Estimated by a model fitted to DFT

| formula | symmetry | case | theory | result |
|---|---|---|---|---|
| 4H-SiC | P63mc | O on C's site next to Zn on C's site | ML-estimated HSE06 | pair binding energy for (O_C–Zn_C)⁰ from O_C⁺² + Zn_C⁻² (positive means attraction) 2.45 eV |
| InGaZnO₄ (IGZO) | P2/m | beryllium on the indium site complexed with tantalum on the zinc site, atomically ordered alloy | ML-predicted HSE06 | pair binding energy for (Be_In–Ta_Zn)⁺¹ from Be_In⁻¹ + Ta_Zn⁺² (positive means attraction) 0.87 eV |
| GaAs (gallium arsenide) | - | hafnium on the gallium site complexed with sulfur on the arsenic site | ML-estimated HSE06 | pair binding energy for (Hf_Ga–S_As)⁰ from Hf_Ga⁺¹ + S_As⁺¹ + 2 e⁻ (positive means attraction) 0.3 eV |
| c-boron nitride | - | cadmium on the boron site complexed with rhenium on the boron site | surrogate HSE06 | pair binding energy for (Cd_B–Re_B)⁻² from Cd_B⁻¹ + Re_B⁻¹ (positive means attraction) -0.12 eV |
| hexagonal lanthanum oxide | P3̄m1 | molybdenum on the lanthanum site complexed with zinc on the lanthanum site | ML-HSE06 | pair binding energy for (Mo_La–Zn_La)⁻² from Mo_La⁻¹ + Zn_La⁻¹ (positive means attraction) 0.27 eV |
| monoclinic HfO2 | P21/c | Fe on Hf's site next to La on Hf's site | surrogate HSE06 | pair binding energy for (Fe_Hf–La_Hf)⁻² from Fe_Hf⁻¹ + La_Hf⁻¹ (positive means attraction) 0.09 eV |
| cubic indium oxide | - | boron on the indium site complexed with zinc on the indium site | ML-estimated HSE06 | pair binding energy for neutral defects (positive means attraction) 0.54 eV |
| GaN (gallium nitride) | - | chlorine on the nitrogen site complexed with copper at an interstitial site | ML-HSE06 | pair binding energy for (Cl_N–Cuᵢ)⁺¹ from Cl_N⁰ + Cuᵢ⁺¹ (positive means attraction) 1.25 eV |
| AlN (aluminum nitride) | - | carbon on the nitrogen site complexed with iron at an interstitial site | ML-HSE06 | pair binding energy for neutral defects (positive means attraction) 2.98 eV |
| α-alumina | R3̄c | iron on the aluminum site complexed with hydrogen at an interstitial site | ML-predicted HSE06 | pair binding energy for Fermi level at the valence band maximum (positive means attraction) -0.78 eV |
| baddeleyite (zirconia) | - | lanthanum on the zirconium site complexed with tin on the zirconium site | surrogate HSE06 | pair binding energy for (La_Zr–Sn_Zr)⁻¹ from La_Zr⁻¹ + Sn_Zr⁰ (positive means attraction) 0.24 eV |
| cubic diamond (carbon) | - | substitutional silicon atom complexed with a carbon self-interstitial | surrogate HSE06 | pair binding energy for (Si_C–Cᵢ)⁰ from Si_C⁰ + Cᵢ⁰ (positive means attraction) 1.21 eV |
| ZnO (zinc oxide) | - | silver on the zinc site complexed with selenium on the oxygen site | ML-HSE06 | pair binding energy for (Ag_Zn–Se_O)⁺¹ from Ag_Zn⁺¹ + Se_O⁰ (positive means attraction) 1.01 eV |
| ZnTe (zinc telluride) | - | iodine on the tellurium site complexed with yttrium on the zinc site | ML-HSE06 | pair binding energy for Fermi level at the valence band maximum (positive means attraction) -0.15 eV |
| zinc-blende Si₀.₅Ge₀.₅ | - | germanium vacancy defect complexed with nitrogen at an interstitial site, atomically ordered alloy | surrogate HSE06 | pair binding energy for (Vac_Ge–Nᵢ)⁻² from Vac_Ge⁻¹ + Nᵢ⁻¹ (positive means attraction) 2.21 eV |
| beta-Ga2O3 | C2/m | Li on Ga's site next to Y on Ga's site | ML-estimated HSE06 | pair binding energy for (Li_Ga–Y_Ga)⁻² from Li_Ga⁻² + Y_Ga⁰ (positive means attraction) 0.2 eV |
| Ge (germanium) | - | substitutional antimony atom complexed with lithium at an interstitial site | surrogate HSE06 | pair binding energy for (Sb_Ge–Liᵢ)⁺² from Sb_Ge⁺¹ + Liᵢ⁺¹ (positive means attraction) -0.3 eV |
| C-type yttrium oxide | - | carbon at an interstitial site complexed with copper at an interstitial site | estimated HSE06 | pair binding energy for (Cᵢ–Cuᵢ)⁺¹ from Cᵢ⁰ + Cuᵢ⁺¹ (positive means attraction) 0.66 eV |
| ZrSiO₄ (zirconium silicate) | I4₁/amd | beryllium on the zirconium site complexed with lithium at an interstitial site | estimated HSE06 | pair binding energy for (Be_Zr–Liᵢ)⁺¹ from Be_Zr⁰ + Liᵢ⁺¹ (positive means attraction) 1.12 eV |
| rutile tin dioxide | - | calcium on the tin site complexed with tungsten on the tin site | ML-predicted HSE06 | pair binding energy for (Ca_Sn–W_Sn)⁺¹ from Ca_Sn⁻¹ + W_Sn⁺² (positive means attraction) 1.57 eV |
| GaSb (gallium antimonide) | - | molybdenum on the gallium site complexed with an antimony vacancy defect | estimated HSE06 | pair binding energy for (Mo_Ga–Vac_Sb)⁰ from Mo_Ga⁺¹ + Vac_Sb⁻¹ (positive means attraction) 1.05 eV |
| 2H-molybdenum disulfide | - | molybdenum vacancy defect complexed with a sulfur self-interstitial | estimated HSE06 | pair binding energy for (Vac_Mo–Sᵢ)⁻² from Vac_Mo⁻² + Sᵢ⁰ (positive means attraction) 2.22 eV |
| 2H-tungsten diselenide | P6₃/mmc | titanium on the tungsten site complexed with oxygen at an interstitial site | surrogate HSE06 | pair binding energy for (Ti_W–Oᵢ)⁻¹ from Ti_W⁻¹ + Oᵢ⁰ (positive means attraction) 0.39 eV |
| Si (silicon) | - | substitutional tellurium atom complexed with vanadium at an interstitial site | estimated HSE06 | pair binding energy for Fermi level at the valence band maximum (positive means attraction) -0.83 eV |